Rough figures, taken from calculations and perturbed at random

{"compound": "α-quartz SiO2", "space_group": "P3221", "system": "interstitial Li atom next to Ga at a site normally held by Si", "method": "approximate HSE06", "remark": "Ga_Si–Li_i can rearrange into a lower defect", "transition level above valence band (+1/0) [eV]": 0.08}
{"compound": "germanium", "system": "N on Ge's site next to Sn on Ge's site", "method": "approximate HSE06", "binding energy when E_F lies at the valence band's top [eV]": 0.68}
{"compound": "zinc-blende ZnSe", "system": "Al_Zn-V_Se pair", "method": "approximate HSE06", "remark": "the host may rearrange around Al_Zn–v_Se(-1)", "energy of the +1/-1 transition above the valence band top [eV]": 1.53}
{"compound": "HfZrO4", "space_group": "Pc", "system": "Y at a site normally held by Hf directly beside W occupying one Hf site, an ordered alloy", "method": "approximate HSE06", "remark": "some electrons of W_Hf–Y_Hf(-5) may be the host's own; W_Hf–Y_Hf(-5) may not be converged; some electrons of W_Hf(-4) may be the host's own", "reaction energy gain for W_Hf(-4) + Y_Hf(-1) → W_Hf–Y_Hf(-5) [eV]": 0.13}
{"compound": "baddeleyite (ZrO2)", "system": "substitutional Ti on the Zr sublattice paired with a vacancy on the Zr site", "method": "approximate HSE06", "remark": "the host may rearrange around Ti_Zr–v_Zr(-2); Ti_Zr–v_Zr can rearrange into a lower defect; the host may rearrange around v_Zr(-2); v_Zr can rearrange into a lower defect", "charge-conserving binding energy for Ti_Zr(0) + v_Zr(-2) → Ti_Zr–v_Zr(-2) [eV]": 1.14}
{"compound": "zircon, ZrSiO4", "system": "Al_Si-N_O complex", "method": "approximate HSE06", "remark": "Al_Si–N_O(+4) has rearranged away from the named sites; N_O(+5) can rearrange into a lower defect; N_O(+5) may not be converged; the host may rearrange around N_O(+5)", "energy released by the reaction Al_Si(-1) + N_O(+5) → Al_Si–N_O(+4) [eV]": 4.72}
{"compound": "diamond cubic Si", "space_group": "Fd-3m", "system": "Ga_Si substitutional defect with the Sb_Si substitutional defect as its nearest neighbour", "method": "approximate HSE06", "binding energy (Fermi level at the conduction band's bottom) [eV]": 0.75}
{"compound": "GaN", "space_group": "P63mc", "system": "migration of interstitial Ni, wurtzite, charge +2, unpaired electrons: 2", "method": "approximate HSE06", "long-range migration barrier (within the (0 0 1) plane) [eV]": 1.72}